Estimated by a model fitted to DFT

compound, space group, case, theory, result
HfO₂, "Pca2₁, orthorhombic", magnesium–sulfur defect pair (MgHf–SO), estimated HSE, binding energy (positive if bound) for neutral pair from neutral constituents 3.5 eV
hexagonal La2O3, P-3m1, P on O's site next to Zr on La's site, ML-predicted HSE, binding energy (positive if bound) for P_O⁵⁺ + Zr_La¹⁺ -> (P_O-Zr_La)⁶⁺ 0.52 eV
ZnO, -, selenium–vacancy defect pair (SeO–VO), estimated HSE, binding energy (positive if bound) for Se_O⁰ + Va_O²⁺ -> (Se_O-Va_O)²⁺ 0.29 eV
rutile GeO₂, -, aluminum–lutetium defect pair (AlGe–LuGe), ML-predicted HSE, binding energy (positive if bound) for EF = Ev + Eg/2 -0.4 eV
4H-SiC, -, scandium–zirconium defect pair (ScSi–ZrC), ML-estimated HSE, binding energy (positive if bound) for Sc_Si¹⁻ + Zr_C⁰ -> (Sc_Si-Zr_C)¹⁻ 0.24 eV
corundum (Al₂O₃), -, chlorine–sodium defect pair (Clᵢ–Naᵢ), surrogate HSE, binding energy (positive if bound) for Clᵢ¹⁺ + Naᵢ¹⁺ -> (Clᵢ-Naᵢ)²⁺ 0.03 eV
alpha-quartz SiO₂, "P3₂21, trigonal", gallium–scandium defect pair (GaSi–ScSi), ML-predicted HSE, binding energy (positive if bound) for neutral pair from neutral constituents 0.8 eV
Si₂N₂O, "Cmc2₁, orthorhombic", manganese–phosphorus defect pair (MnSi–PSi), ML-predicted HSE, binding energy (positive if bound) for Mn_Si²⁻ + P_Si¹⁺ -> (Mn_Si-P_Si)¹⁻ 1.94 eV
HfSiO₄, "I4₁/amd, tetragonal", gallium–antimony defect pair (GaHf–SbHf), ML-predicted HSE, binding energy (positive if bound) for Ga_Hf¹⁻ + Sb_Hf¹⁻ -> (Ga_Hf-Sb_Hf)²⁻ -0.07 eV
diamond cubic Si, Fd-3m, Ag on Si's site next to interstitial Si, surrogate HSE, binding energy (positive if bound) for Ag_Si¹⁻ + Siᵢ⁰ -> (Ag_Si-Siᵢ)¹⁻ 2.84 eV
Ge, -, defect pair of a substitutional nitrogen impurity and a substitutional vanadium impurity, ML-HSE, binding energy (positive if bound) for N_Ge¹⁻ + vanadium_Ge¹⁺ -> (N_Ge-vanadium_Ge)⁰ 1.54 eV
C, Fd-3m, interstitial Li next to interstitial O, ML-predicted HSE, binding energy (positive if bound) for Liᵢ¹⁺ + Oᵢ²⁻ -> (Liᵢ-Oᵢ)¹⁻ 4.26 eV
GaN, -, chlorine–magnesium defect pair (ClN–MgGa), estimated HSE, binding energy (positive if bound) for neutral pair from neutral constituents 4.14 eV
InP, -, carbon–phosphorus defect pair (CIn–PIn), surrogate HSE, "binding energy (positive if bound) for p-type limit, EF = Ev -0.01 eV"
wurtzite AlN, P63mc, C on N's site next to Sr on Al's site, ML-HSE, binding energy (positive if bound) for C_N⁰ + Sr_Al⁰ -> (C_N-Sr_Al)⁰ 1.25 eV
monoclinic ZrO2, P21/c, Ga on O's site next to Si on Zr's site, ML-estimated HSE, binding energy (positive if bound) for Ga_O²⁻ + Si_Zr⁰ -> (Ga_O-Si_Zr)²⁻ 1.74 eV
rutile TiO2, P42/mnm, S on O's site next to interstitial Li, surrogate HSE, binding energy (positive if bound) for Fermi level at the host's own trapped hole's level -0.83 eV
rutile SnO₂, -, chlorine–nitrogen defect pair (ClO–NO), ML-predicted HSE, binding energy (positive if bound) for neutral pair from neutral constituents 1.14 eV
wurtzite BeO, P63mc, Lu on Be's site next to interstitial Cl, ML-estimated HSE, "binding energy (positive if bound) for n-type limit, EF = Ec 1.83 eV"
fluorite CeO₂, -, phosphorus–titanium defect pair (PCe–TiCe), ML-HSE, binding energy (positive if bound) for P_Ce²⁺ + Ti_Ce¹⁺ -> (P_Ce-Ti_Ce)³⁺ 0.6 eV
tungstenite (WS₂), "P6₃/mmc, hexagonal", rhenium–vacancy defect pair (ReW–VS), surrogate HSE, "binding energy (positive if bound) for p-type limit, EF = Ev 0.02 eV"
GaAs, -, silicon–yttrium defect pair (SiAs–YGa), estimated HSE, binding energy (positive if bound) for neutral pair from neutral constituents 0.13 eV
beta-Ga₂O₃, "C2/m, monoclinic", strontium–hydrogen defect pair (Sr_Ga–Hᵢ), estimated HSE, binding energy (positive if bound) for Sr_Ga¹⁻ + Hᵢ¹⁺ -> (Sr_Ga-Hᵢ)⁰ 0.74 eV
bixbyite In₂O₃, "Ia3̄, cubic", lithium–zirconium defect pair (LiIn–ZrIn), ML-HSE, binding energy (positive if bound) for Li_In²⁻ + Zr_In¹⁺ -> (Li_In-Zr_In)¹⁻ 1.04 eV